Q: What does ML-DFT-r2SCAN give for AgIr(SF4)2 [C2/m]?
A: The energy span of the magnon dispersion is 13 meV.